Estimated by a model fitted to DFT

Compound & Method & Remark & Work of separation [J m⁻²] \\
\hline
Ag$_3$Sn (001) [Pmmn]/BaS$_3$ (100) [P$\bar{4}$2$_1$m] interface & ML-r2SCAN+rVV10 & this method failed a lab check: work of separation & 0.7 \\